Se-Sb-S-As glass (20 at.% Sb, 17 at.% S and 12 at.% As, balance Se) | an ML model of a learned potential | density 4.49 g/cm³
ZnS1−xTex (x = 0.625)/HgxMg1−xS (x = 0.375) heterojunction grown on MgS0.8125Te0.1875(110) | ML-HSE06 with spin–orbit coupling (remark: this method failed a lab check) | hole barrier from the first layer into the second 1.24 eV
cesium gallium selenide (CsGaSe2) in No. 15 | ML-r2SCAN and r2SCAN+rVV10 | electronic permittivity 4.21
bismuth sulfide (BiS3) in No. 113, (101)-oriented surface | ML-DFT (r2SCAN) | ionization energy 5.38 eV
NaNbO3/LaAlxY1−xO3 (x = 0.5) heterojunction grown on NaNbO3(001) | an ML model of a dielectric-dependent hybrid with spin–orbit coupling (remark: this method failed a lab check) | hole barrier from the first layer into the second -0.08 eV
TlMgB5O10 in P21/c, (10-2) surface | ML-DFT (r2SCAN) | surface energy 0.93 J/m2
La3Zn2Pd3Au4 intermetallic in No. 146 | ML-hybrid DFT (HSE06) | predicted band gap 0.00 eV
Tc2Cd2Al2TiTa in No. 216 | ML-hybrid DFT (HSE06) | predicted band gap 0.00 eV